1. LaAlO3/LaAlxSc1−xO3 (x = 0.75) interface, coherently strained to (001)-oriented SrTiO3: an ML model of a dielectric-dependent hybrid + spin-orbit coupling (remark: this method failed a lab check) conduction-band edge of LaAl0.75Sc0.25O3 above that of LaAlO3 0.49 eV
2. SrSnxTi1−xO3 (x = 0.25)/LaAlxY1−xO3 (x = 0.5) interface, coherently strained to (001)-oriented Sr0.5Pb0.5SnO3: an ML model of a dielectric-dependent hybrid + spin-orbit coupling (remark: this method failed a lab check) conduction-band edge of LaAl0.5Y0.5O3 above that of SrSn0.25Ti0.75O3 2.89 eV
3. β-(InxGa1−x)2O3 (x = 0.125)/β-Al0.25In0.5Ga1.25O3 interface, coherently strained to (001)-oriented β-AlGaO3: an ML model of a dielectric-dependent hybrid + spin-orbit coupling (remark: this method failed a lab check) conduction-band edge of β-Al0.25In0.5Ga1.25O3 above that of β-In0.25Ga1.75O3 -0.07 eV
4. Ba0.5Pb0.5Hf0.25Ge0.75O3/KTaO3 interface, coherently strained to (001)-oriented SmScO3: an ML model of a dielectric-dependent hybrid + spin-orbit coupling (remark: this method failed a lab check) conduction-band edge of KTaO3 above that of Ba0.5Pb0.5Hf0.25Ge0.75O3 -0.09 eV
5. LaInO3/PbTiO3 interface, coherently strained to (001)-oriented Sr0.5Pb0.5Zr0.25Ge0.75O3: an ML model of a dielectric-dependent hybrid + spin-orbit coupling (remark: this method failed a lab check) conduction-band edge of PbTiO3 above that of LaInO3 -1.75 eV
6. SrxCa1−xHfO3 (x = 0.5)/YInO3 interface, coherently strained to (001)-oriented LaSc0.5In0.5O3: an ML model of a dielectric-dependent hybrid + spin-orbit coupling (remark: this method failed a lab check) conduction-band edge of YInO3 above that of Sr0.5Ca0.5HfO3 -1.09 eV
7. PbZrxSn1−xO3 (x = 0.25)/LaScO3 interface, coherently strained to (001)-oriented PbHfO3: an ML model of a dielectric-dependent hybrid + spin-orbit coupling (remark: this method failed a lab check) conduction-band edge of LaScO3 above that of PbZr0.25Sn0.75O3 1.99 eV
8. PbTixGe1−xO3 (x = 0.25)/BiGaO3 interface, coherently strained to (001)-oriented PbZrO3: an ML model of a dielectric-dependent hybrid + spin-orbit coupling (remark: this method failed a lab check) conduction-band edge of BiGaO3 above that of PbTi0.25Ge0.75O3 0.46 eV